Estimates for ideal, clean interfaces

bcc Li(110) on a rocksaline MgMoN2(10-12) substrate
functional: estimated r2SCAN+rVV10
remark: this method failed a lab check: work of separation
interfacial work of separation: 2.24 J/m²

film of La(001) on rock salt-type NaF(110)
functional: estimated r2SCAN+rVV10
remark: this method failed a lab check: a work of adhesion's change between two substrates
interfacial work of separation: 0.74 J/m²

hexagonal NiAs(10-11) on an orthorhombic Ru2Si(001) substrate
functional: estimated r2SCAN+rVV10
interfacial work of separation: 2.99 J/m²

rhombohedral Ti5Al2C3(0001) on a monoclinic SrAl4O7(100) substrate
functional: estimated r2SCAN+rVV10
remark: this method failed a lab check: work of separation
interfacial work of separation: 2.13 J/m²

tetragonal Pd4S(110) on a cubic GaAs(100) substrate
functional: estimated r2SCAN+rVV10
remark: this method failed a lab check: work of separation
interfacial work of separation: 2.33 J/m²

Pm-3m YAg(110) on P63mc CdSe(11-20)
functional: estimated r2SCAN+rVV10
remark: this method failed a lab check: work of separation
interfacial work of separation: 1.71 J/m²

I-43d Sc4C3(110) on P63/mmc MoTe2(0001)
functional: estimated r2SCAN+rVV10
interfacial work of separation: 1.42 J/m²

body-centered tetragonal In(001) on an orthorhombic perovskite NaMgF3(010) substrate
functional: estimated r2SCAN+rVV10
remark: this method failed a lab check: work of separation
interfacial work of separation: 0.29 J/m²

bcc Na(110) on a zinc-blende BeTe(110) substrate
functional: estimated r2SCAN+rVV10
remark: this method failed a lab check: work of separation
interfacial work of separation: 0.51 J/m²

cubic Pd3Sn(111) on a cubic Mo3Ge(110) substrate
functional: estimated r2SCAN+rVV10
interfacial work of separation: 3.77 J/m²

fcc Co(111) on an α-Pa(101) substrate
functional: estimated r2SCAN+rVV10
interfacial work of separation: 5.07 J/m²

C15 NdPt2(100) on a hexagonal LaZn5(10-10) substrate
functional: estimated r2SCAN+rVV10
interfacial work of separation: 3.14 J/m²

film of Be(0001) on Al-terminated 211 MAX-type Ti2AlN(0001)
functional: estimated r2SCAN+rVV10
remark: this method has passed no lab check, and failed one on pairs that react
interfacial work of separation: 2.52 J/m²

R-3m B13C2(01-12) on F-43m SiGe(110)
functional: estimated r2SCAN+rVV10
remark: this method failed a lab check: work of separation
interfacial work of separation: 2.97 J/m²

cubic LaH2(111) on a body-centered tetragonal In(001) substrate
functional: estimated r2SCAN+rVV10
interfacial work of separation: 1.37 J/m²

chalcopyrite AgGaTe2(110) on a half-Heusler YNiSb(110) substrate
functional: estimated r2SCAN+rVV10
interfacial work of separation: 1.65 J/m²

Fd-3m YPt2(111) on F-43m AgI(111)A
functional: estimated r2SCAN+rVV10
remark: this method failed a lab check: work of separation
interfacial work of separation: 1.62 J/m²

film of La(001) on Re-terminated rhenium diboride-type ReB2(0001)
functional: estimated r2SCAN+rVV10
remark: this method has passed no lab check, and failed one on pairs that react
interfacial work of separation: 2.94 J/m²

fcc Co(111) on an orthorhombic BaGeO3(001) substrate
functional: estimated r2SCAN+rVV10
remark: this method failed a lab check: work of separation
interfacial work of separation: 0.72 J/m²

I4/mmm MoSi2(110) on Fm-3m Pd(100)
functional: estimated r2SCAN+rVV10
interfacial work of separation: 4.42 J/m²

Fm-3m ScAs(100) on I4/mcm AgAuF4(100)
functional: estimated r2SCAN+rVV10
remark: this method failed a lab check: work of separation
interfacial work of separation: 2.41 J/m²

fcc Rh(100) on a hexagonal Ti5Si3(0001) substrate
functional: estimated r2SCAN+rVV10
interfacial work of separation: 5.28 J/m²

tetragonal Mo2B(101) on an orthorhombic ScGe2(010) substrate
functional: estimated r2SCAN+rVV10
interfacial work of separation: 3.94 J/m²

L12 VIr3(100) on a tetragonal BaO2(001) substrate
functional: estimated r2SCAN+rVV10
remark: this method failed a lab check: work of separation
interfacial work of separation: 4.25 J/m²

Pd(111) on ZrN(110) (rock salt structure)
functional: estimated r2SCAN+rVV10
remark: this method has passed no lab check, and failed one on pairs that react
interfacial work of separation: 3.82 J/m²

hexagonal MoS2(0001) on a phase III KNO3(11-20) substrate
functional: estimated r2SCAN+rVV10
interfacial work of separation: 0.25 J/m²

orthorhombic Pd3Te2(010) on a rhombohedral KLuS2(10-11) substrate
functional: estimated r2SCAN+rVV10
remark: this method failed a lab check: work of separation
interfacial work of separation: 0.84 J/m²

TiSi2(001) (Fddd) on a β-PbF2(111) substrate
functional: estimated r2SCAN+rVV10
remark: this method failed a lab check: work of separation
interfacial work of separation: 1.2 J/m²

cubic RuAl(100) on a spinel MgIn2S4(100) substrate
functional: estimated r2SCAN+rVV10
remark: this method failed a lab check: work of separation
interfacial work of separation: 2.93 J/m²

Pm-3m TiTc(100) on I4/mmm Sr3Ti2O7(001)
functional: estimated r2SCAN+rVV10
remark: this method failed a lab check: work of separation
interfacial work of separation: 1.44 J/m²

cubic TiN(100) on a cubic MgAg(100) substrate
functional: estimated r2SCAN+rVV10
interfacial work of separation: 1.19 J/m²

monoclinic TaTe2(20-1) on a rhombohedral Bi2Te2Se(0001) substrate
functional: estimated r2SCAN+rVV10
remark: this method failed a lab check: work of separation
interfacial work of separation: 0.28 J/m²